Estimates for ideal, clean interfaces

* orthorhombic Cu<sub>3</sub>Sn(100) on orthorhombic dicobalt silicide (001): estimated r2SCAN+rVV10 W<sub>sep</sub> 3.03 J m⁻²
* hexagonal ruthenium(10-10) on cubic zirconium nitride (100): estimated r2SCAN+rVV10 W<sub>sep</sub> 3.52 J m⁻²
* hexagonal PtSn(10-10) on tetragonal AgLaOS(001): estimated r2SCAN+rVV10 (remark: this method failed a lab check: work of separation) W<sub>sep</sub> 1.42 J m⁻²
* cubic iron(110) on rock-salt magnesium oxide (100): estimated r2SCAN+rVV10 (remark: this method failed a lab check: work of separation) W<sub>sep</sub> 0.86 J m⁻²
* hexagonal ruthenium(0001) on trigonal BaMg<sub>2</sub>Bi<sub>2</sub>(10-11): estimated r2SCAN+rVV10 (remark: this method failed a lab check: work of separation) W<sub>sep</sub> 1.91 J m⁻²
* hexagonal Ti<sub>2</sub>GaC(0001) on monoclinic vanadium pentoxide (001): estimated r2SCAN+rVV10 (remark: this method failed a lab check: work of separation) W<sub>sep</sub> 5.12 J m⁻²
* cubic Ni<sub>3</sub>Ge(111) on cubic scandium trialuminide (111): estimated r2SCAN+rVV10 W<sub>sep</sub> 3.35 J m⁻²
* Fd-3m TiW(100) [bcc (100)] on P63cm GdInO3(10-10): estimated r2SCAN+rVV10 (remark: this method failed a lab check: work of separation) W<sub>sep</sub> 2.85 J m⁻²